Surrogate-model predictions

silicon carbide (SiC) (F-43m, #216), migration of the Nb interstitial, 3C, +3 charge state | estimated HSE06 hybrid DFT | migration barrier: 2.56 eV
InGaZnO4 (P2/m), Cd on Zn's site next to Li on Ga's site, an ordered alloy | surrogate HSE06 hybrid DFT | binding energy of the complex for E_F = E_v + E_g/2 (positive = bound): 0.06 eV
diamond cubic Si (Fd-3m), Bi on Si's site next to Sc on Si's site | estimated HSE06 hybrid DFT | binding energy of the complex for p-type limit, E_F = E_v (positive = bound): 0.51 eV
tungsten disulfide (WS₂) (P6₃/mmc, #194), migration of the Hf interstitial, bulk 2H, +1 charge state | ML-r2SCAN meta-GGA | migration barrier: 1.69 eV
zirconium dioxide (ZrO₂) (P2₁/c, #14), migration of the As interstitial, monoclinic, +1 charge state | ML-predicted r2SCAN meta-GGA | migration barrier: 2.76 eV
sinoite (disilicon dinitride oxide), Na-W pair (Na_Si–W_Si) | ML-HSE06 hybrid DFT (remark: shallow levels aren't counted) | ε(+2/+1) − E_v: 0.2 eV
gallium antimonide (GaSb) (F-43m, #216), migration of the Mn interstitial, zinc-blende, +1 charge state | ML-r2SCAN meta-GGA | migration barrier: 0.32 eV
diamond-cubic germanium (Fd-3m, #227), C-Mn pair (C_Ge–Mnᵢ) | ML-HSE06 hybrid DFT | binding energy of the complex for neutral pair from neutral constituents (positive = bound): 0.36 eV
ceria (cerium dioxide), Mg-N pair (Mg_Ce–N_O) | ML-predicted HSE06 hybrid DFT (remark: shallow levels aren't counted) | E_c − ε(+5/+3): 2.61 eV
A-lanthana, I-Na pair (I_O–Naᵢ) | ML-predicted HSE06 hybrid DFT (remark: shallow levels aren't counted) | ε(+6/+4) − E_v: 0.15 eV
zinc oxide (ZnO) (P6₃mc, #186), migration of the Zr_Zn–Va_Zn pair, wurtzite, -2 charge state | estimated HSE06 hybrid DFT | migration barrier: 1.47 eV
beryllium oxide (BeO) (P6₃mc, #186), migration of the Sr_Be–Va_Be pair, wurtzite, -2 charge state | surrogate HSE06 hybrid DFT | migration barrier: 2.84 eV
2H-tungsten diselenide, Sc-Li pair (Sc_W–Liᵢ) | ML-predicted HSE06 hybrid DFT | binding energy of the complex for E_F = E_v + E_g/2 (positive = bound): 0.91 eV
β-gallium(III) oxide (C2/m, #12), Re-Zr pair (Re_Ga–Zr_Ga) | estimated HSE06 hybrid DFT | binding energy of the complex for E_F = E_v + E_g/2 (positive = bound): -0.63 eV
ZB gallium arsenide, Se-Sn pair (Se_As–Sn_Ga) | surrogate HSE06 hybrid DFT | binding energy of the complex for neutral pair from neutral constituents (positive = bound): 0.16 eV
magnesium oxide (MgO) (Fm-3m, #225), migration of the As_O–Va_O pair, rock-salt, -1 charge state | ML-predicted r2SCAN meta-GGA | migration barrier: 4.71 eV
α-gallium nitride, Se-Si pair (Se_N–Si_Ga) | ML-predicted HSE06 hybrid DFT | binding energy of the complex for Se_N• + Si_Ga• ⇌ (Se_N-Si_Ga)•• (positive = bound): -0.77 eV
AlN (P63mc), Ni migration by the interstitial mechanism, wurtzite, charge +1 | estimated r2SCAN meta-GGA | migration barrier: 0.98 eV
zinc sulphide (ZnS) (F-43m, #216), migration of the Pd interstitial, zinc-blende, +2 charge state | estimated r2SCAN meta-GGA | migration barrier: 0.83 eV
diamond (carbon), pair made of a substitutional Sn atom and a vanadium interstitial | estimated HSE06 hybrid DFT | binding energy of the complex for Sn_C× + vanadiumᵢ•• ⇌ (Sn_C-vanadiumᵢ)•• (positive = bound): 0.66 eV
monoclinic hafnia (P2₁/c, #14), Ag-Li pair (Ag_Hf–Li_Hf) | ML-estimated HSE06 hybrid DFT | binding energy of the complex for Ag_Hf′ + Li_Hf′ ⇌ (Ag_Hf-Li_Hf)′′ (positive = bound): 1.05 eV
θ-aluminum oxide, Si-Y pair (Si_Al–Y_Al) | surrogate HSE06 hybrid DFT | binding energy of the complex for Si_Al′ + Y_Al× ⇌ (Si_Al-Y_Al)′ (positive = bound): 0.65 eV
TaC (Fm-3m), Al migration by the vacancy mechanism, rock-salt, on C's site, paired with a vacancy of C | ML-r2SCAN meta-GGA | migration barrier: 4.25 eV
ordered Si₀.₅Ge₀.₅ (F-43m, #216), migration of the Co interstitial, ordered zinc-blende, +1 charge state | estimated HSE06 hybrid DFT | migration barrier: 0.65 eV
cadmium telluride (CdTe) (F-43m, #216), migration of the W interstitial, zinc-blende, +6 charge state | ML-predicted r2SCAN meta-GGA | migration barrier: 1.71 eV
rutile TiO2 (P42/mnm), In on Ti's site next to W on Ti's site | estimated HSE06 hybrid DFT (remark: shallow levels aren't counted) | ε(+1/0) − E_v: 2.71 eV
nickel monosilicide (NiSi) (Pnma, #62), migration of the Ru_Si–Va_Si pair, orthorhombic | ML-estimated r2SCAN meta-GGA | migration barrier: 1.82 eV
tetragonal SnO, Al on Sn's site next to Re on Sn's site | ML-predicted HSE06 hybrid DFT | binding energy of the complex for neutral pair from neutral constituents (positive = bound): 0.73 eV
α-quartz silica, Cu-Se pair (Cu_Si–Se_O) | estimated HSE06 hybrid DFT (remark: shallow levels aren't counted) | ε(+3/+2) − E_v: 0.61 eV
LAO (LaAlO₃) (R-3c, #167), migration of the Ca interstitial, rhombohedral, +2 charge state | surrogate HSE06 hybrid DFT | migration barrier: 1.5 eV
h-boron nitride, Be-Co pair (Beᵢ–Coᵢ) | estimated HSE06 hybrid DFT | binding energy of the complex for n-type limit, E_F = E_c (positive = bound): 1 eV
rutile SnO2 (P42/mnm), Mg on Sn's site next to Mg on Sn's site | ML-predicted HSE06 hybrid DFT (remark: shallow levels aren't counted) | ε(0/-1) − E_v: 1.13 eV